Estimates for ideal, clean interfaces

Compound & Functional & Remark & Work of separation [J m⁻²] \\
\hline
tetragonal Mn$_2$Au(001) deposited on cubic Rb$_3$AuO(110) & ML-estimated r2SCAN+rVV10 & this method failed a lab check: work of separation & 1.04 \\